These calculated values have been blurred a little, so none is exact

{"compound": "HfO2", "space_group": "Pca21", "system": "1NN complex of a single Mg atom replacing Hf with interstitial H", "method": "approximate HSE06", "remark": "the host may rearrange around Mg_Hf–H_i(+2); a lower state of Mg_Hf–H_i(+2) may be missing; the host may rearrange around Mg_Hf(+1)", "binding energy associated with Mg_Hf(+1) + H_i(+1) → Mg_Hf–H_i(+2) [eV]": 0.31}
{"compound": "crystalline InGaZnO4, with Ga and Zn ordered in rows", "system": "Hf on In's site next to Sn on In's site", "method": "approximate HSE06", "binding energy evaluated at the valence band's top [eV]": -0.39}
{"compound": "beta-Ga2O3", "system": "N-on-O substitution immediately neighbouring an extra H atom between lattice sites", "method": "approximate HSE06", "binding energy for all-neutral constituents [eV]": 3.43}
{"compound": "LiTaO3", "system": "Br_i(-1), rhombohedral", "method": "approximate r2SCAN", "remark": "In r2SCAN another form that isn't compact lies up to 0.5 eV below the one that the barrier counts from; The lowest form's or the saddle's largest moves, in the smaller cell and then in HSE06, add up to over 0.8 Å, so HSE06's value is less sure", "migration barrier (in all three dimensions) [eV]": 0.73}
{"compound": "wurtzite GaN", "system": "B on the Ga sublattice immediately neighbouring Mn on the Ga sublattice", "method": "approximate HSE06", "binding energy (positive if they attract) (between neutral defects) [eV]": 0.39}
{"compound": "wurtzite ZnO", "system": "Cu_Zn substitutional defect paired with interstitial Zn at nearest-neighbour distance", "method": "approximate HSE06", "remark": "Cu_Zn–Zn_i(+2) has rearranged away from the named sites", "depth of the +2/+1 level below the CBM [eV]": 2.39}
{"compound": "Sc2O3", "space_group": "Ia-3", "system": "migration of interstitial indium, bixbyite, charge +1", "method": "approximate HSE06", "rate-limiting migration barrier (in all three dimensions) [eV]": 1.31}
{"compound": "rhombohedral LaAlO3", "system": "F on O's site next to Mg on Al's site", "method": "approximate HSE06", "energy gain upon F_O(+1) + Mg_Al(0) → F_O–Mg_Al(+1) [eV]": -0.1}
{"compound": "diamond-cubic Ge", "space_group": "Fd-3m", "system": "S_Ge substitution next to a missing Ge atom", "method": "approximate HSE06", "location of ε(+1/0) above the valence band edge [eV]": 0.1}
{"compound": "TiO2", "space_group": "P42/mnm", "system": "migration of interstitial beryllium, rutile, charge +2", "method": "approximate r2SCAN", "migration energy (along [0 0 1]) [eV]": 0.76}
{"compound": "In0.5Ga0.5As, with In and Ga in alternate (001) planes (the real alloy is mostly random)", "system": "Sn substituting for In as a nearest neighbour of an extra H atom between lattice sites", "method": "approximate HSE06", "ε(+2/0) − E_V [eV]": 1.09}
{"compound": "wurtzite AlN", "system": "O substituting for N in the first coordination shell of one Ca atom in place of a host Al atom", "method": "approximate HSE06", "remark": "at or just beyond a band edge in HSE06", "energy of the 0/-2 transition above the valence band top [eV]": 5.56}